Surrogate-model predictions (not simulated directly).

Formula; Symmetry; Case; Functional; IP [eV]
Cu2HfBr6; P-1; (110) face; ML-r2SCAN+rVV10; 6.02